Machine-learning estimates, not calculations

| Crystal | Functional | Remark | Ideal work of separation [J/m^2] |
|---|---|---|---|
| body-centered cubic Ta(110)/orthorhombic Ni2Si(100) | estimated r2SCAN+rVV10 | - | 4.5 |
| FeB-type TiB(001)/PbFCl-type LaSF(001) | estimated r2SCAN+rVV10 | this method failed a lab check: work of separation | 1.76 |